ML estimates for known or invented materials (not first-principles results).

Compound, Theory, Remark, Interlayer separation energy [J m-2]
double-layer ThTe3, ML-r2SCAN+rVV10, this method failed a lab check, 0.29
double-layer CdAs2O6, ML-r2SCAN+rVV10, this method failed a lab check, 0.43